Surrogate-model predictions

Within estimated HSE06, the Bi_{Si}–Ge_{Si} pair in 4H-SiC is found to have a binding energy (positive if they attract) (Bi_Si(-1) + Ge_Si(0) → Bi_Si–Ge_Si(-1)) of -0.09 eV.